Task: estimate the ML-HSE06 + SOC result for Si0.9375Ge0.0625/Si0.25Ge0.75 on Sn0.75Ge0.25(001) (remark: this method failed a lab check).
Answer: valence band discontinuity ΔE_v (positive if higher in the first layer) -0.26 eV

Q: What does ML-r2SCAN+rVV10 with HSE06 band edges give for lithium on the sodium site in NaLiPdSe₂ (space group Cmc2₁, #36) (at the allowed chemical potentials that minimize its formation energy) (remark: further charges may be stable)?
A: The energy of defect formation with the Fermi level at the gap centre is 0.23 eV.

Task: estimate the ML-r2SCAN+rVV10 with HSE06 band edges result for a Be(0001)/YF₃(001) stack.
Answer: barrier height Φ_Bn 4.17 eV

Task: estimate the ML-r2SCAN+rVV10 result for K₂TiPt₃PbSe₇ (space group Pc, #7) (remark: without LO-TO splitting).
Answer: top zone-centre optical mode 298 cm^-1

Q: What does ML-r2SCAN give for the a-SiO₂/a-HfO₂ interface with Zr–Ag oxide interlayer (cation ratio 75:25) (remark: a learned potential made the glass; this method failed a lab check; the HfO2 is largely crystalline)?
A: The change in threshold voltage is -0.425 V.

Q: What does an ML model of a dielectric-dependent hybrid + SOC give for the interface of BaZrO₃ with SrHf₀.₅Sn₀.₅O₃, strained to PrScO₃ (001) (remark: this method failed a lab check)?
A: The valence band discontinuity ΔE_v (positive if higher in the first layer) is 0.30 eV.

Task: estimate the ML-r2SCANh result for AgSeF₅ (space group Cc, #9).
Answer: high-frequency dielectric constant 2.41

Task: estimate the ML-r2SCAN result for SrIr3Ga2 (space group P6/mmm).
Answer: estimated energy band gap 0.00 eV

Q: What does ML-r2SCAN+U give for K₂BaMnV₂O₈ (space group P3̄m1, #164) (remark: without LO-TO splitting)?
A: The top zone-centre optical mode is 925 cm^-1.

Q: What does ML-r2SCAN give for Ba3Cu3Lu3InO12 (space group I222)?
A: The electron effective mass m* is 4.5 m0.

Task: estimate the ML-HSE06 + SOC result for the interface of In₀.₁₂₅Ga₀.₈₇₅As₀.₈₁₂₅P₀.₁₈₇₅ with GeSn (6.25% Sn), strained to Ge (001) (remark: this method failed a lab check).
Answer: valence band discontinuity ΔE_v (positive if higher in the first layer) -0.72 eV

Task: estimate the ML-r2SCAN+rVV10 result for Tl2SnIBrCl2 (space group I4mm).
Answer: formation energy per atom -0.97 eV atom⁻¹